formula  symmetry  functional  result
monoclinic Ca₃V₂O₈(201) deposited on cubic Si(100)  -  ML-r2SCAN+rVV10 with HSE06 band edges  valence offset (film less substrate) -3.9 eV
Ba3AlAs3  P63/m  ML-r²SCAN  shear modulus 16 GPa